Note: every value here is a machine-learned estimate of the named method's result; none was calculated or measured. Some random noise has been added.

Estimated r2SCAN | the interface between Ag(111) and TiN(110) (rock salt structure) containing 9.9e14 atoms/cm² of H (remark: not checked against measurements) | relaxed separation work (lower of the values for leaving the impurity on the film or on the substrate) | about 0.75 J/m2
For In2O3(110) (bixbyite structure) covered first with 1/2 ML of Al and then with CuPd(110) (remark: this method failed a lab check: a work of adhesion's change between two substrates), estimated r2SCAN+rVV10 gives the relaxed separation energy per unit area as 3.2 J/m2.
In the estimated r2SCAN description of the Rh(111)/tetragonal zirconia-type HfO2(001) boundary decorated with Cl at 0.58 monolayer coverage (remark: not checked against measurements), the relaxed film-substrate work of separation is 0.0 J/m².
The estimated r2SCAN data give the relaxed separation work for the In(101)/rock salt-type LiF(001) interface with 10.9 F atoms per square nanometre (remark: not checked against measurements) as 0.3 J/m².
We report the estimated r2SCAN+rVV10 interfacial work of separation (both surfaces relaxed, impurity retained by the one that binds it more strongly) for the CuPd(110)/HfO2(101) (tetragonal zirconia structure) interface after the addition of 13.4 S atoms per square nanometre (remark: this method failed a lab check: a work of adhesion's change between two substrates) as 0.50 J/m2.
